{"compound": "orthorhombic TeTi₄N₆", "space_group": "Cmcm", "method": "ML-r²SCAN, quasi-harmonic to first order", "αV/3 at 300 K (r2SCAN) [×10⁻⁶ K⁻¹]": 8.1}
{"compound": "trigonal Li₂Ti₂MgHfPu₃N₈", "space_group": "P3m1", "method": "ML-DFT (PBEsol)", "electrical resistivity at 300 K [μΩ-cm]": 117}
{"compound": "BaCa12Ga12Ni13", "space_group": "I-43m", "method": "ML-DFT (r2SCAN)", "incompressibility [GPa]": 67}
{"compound": "monoclinic Mg₂Zr₂N₂S₃", "space_group": "C2/m", "method": "ML-DFT (r2SCAN)", "E_form [eV/atom]": -1.73}